Calculated results with some random noise added

approximate HSE06 predicts that the F_O-Si_Hf complex in monoclinic HfO2 (remark: some electrons of Si_Hf(-2) may be the host's own) has a fixed-charge binding energy (q = -1) of 0.93 eV.